ML-r²SCAN+rVV10 gives Imma MgB7 (010) covered by R-3m RbTbSe2 (10-11) (remark: this method failed a lab check) an interface separation energy of 1.04 J/m2.

ML-r²SCAN+rVV10 predicts that P21/c Ca3WO6 (010) covered by Pnma Co2Si (001) (remark: this method failed a lab check) has an interface separation energy of 1.62 J/m2.